A fitted model's guesses for real and hypothetical materials (not simulated directly):

When Pb4MgS5 in C2/m (carriers: holes) is calculated with ML-HSE06 with spin-orbit coupling where it matters, averaged at 300 K, over all directions, the direction-averaged hole mass from HSE06 is 0.239 m₀.